| compound | space group | case | theory | κL at 100 nm grain size [W/(m·K)] |
|---|---|---|---|---|
| Sc2BiIrO8 | Cmmm, orthorhombic | at 300 K | ML-DFT-r2SCAN | 10 |
| BeCaSe2 | Pmc2_1, orthorhombic | at 300 K | ML-r2SCAN+rVV10 | 3.0 |
| CaAsZn | Pm, monoclinic | at 300 K | ML-DFT-r2SCAN | 2.1 |
| In2AlSb3 | I-4m2, tetragonal | at 300 K | ML-r2SCAN+rVV10 | 4 |
| AlCrO4F | P2_12_12_1, orthorhombic | at 300 K | ML-r2SCAN+rVV10 | 3.8 |
| BaZn2Ge3O9 | P-1, triclinic | at 300 K | ML-DFT-r2SCAN | 1.6 |
| Sr3SiO5 | P31m, trigonal | at 300 K | ML-r2SCAN+rVV10 | 1.6 |
| GeO | R-3, rhombohedral | at 300 K | ML-DFT-r2SCAN | 5 |
| SrMnMo2O6 | I-4c2, tetragonal | at 300 K | ML-r2SCAN+U | 2.8 |
| Cd2Si2SbAs3 | C2, monoclinic | at 300 K | ML-DFT-r2SCAN | 2.5 |
| IrSeF | R3m, rhombohedral | at 300 K | ML-r2SCAN+rVV10 | 11 |
| Rb4La3YSe8 | R-3m | at 300 K | ML-r2SCAN+rVV10 | 1.8 |
| Pr2MoB2O9 | P-1, triclinic | at 300 K | ML-r2SCAN+U | 1.6 |
| Ag2MgPdO4 | P2/m | at 300 K | ML-r2SCAN+U | 14 |
| MgZnAg4Cl8 | P-1, triclinic | at 300 K | ML-DFT-r2SCAN | 0.5 |
| Cu3(AsO4)2 | P-1, triclinic | at 300 K | ML-DFT-r2SCAN | 5 |